K3La2AcS6 (space group R3m) by ML-r²SCAN and r²SCAN+rVV10 -> ε(0) 11.5
HgBa3S4 (space group Pmn2_1) by ML-r²SCAN and r²SCAN+rVV10 -> ε(0) 12.8
ZnSi3SnN6 (space group P-3) by ML-r2SCAN meta-GGA -> ε(0) 10.5
BiMgF5 (space group C2/c) by ML-r2SCAN meta-GGA -> ε(0) 11.6